Rough figures, taken from calculations and perturbed at random

Formula & System & Functional & Result \\
\hline
silicon (Si) & cobalt hopping between interstitial positions, neutral charge state, unpaired electrons: 1 & approximate DFT (r2SCAN) & E_mig for 3D diffusion 0.31 eV \\
monoclinic zirconium dioxide & platinum hopping between interstitial positions, 2+ charge state & approximate DFT (r2SCAN) & migration energy (E_m) parallel to [1 0 1] 4.4 eV \\
orthorhombic yttrium fluoride & sodium hopping between interstitial positions, 1+ charge state & approximate hybrid DFT (HSE06) & migration energy (E_m) parallel to [0 1 0] 1.63 eV \\
monoclinic hafnia & tantalum hopping between interstitial positions, 5+ charge state & approximate DFT (r2SCAN) & migration energy (E_m) parallel to [1 0 1] 2.58 eV \\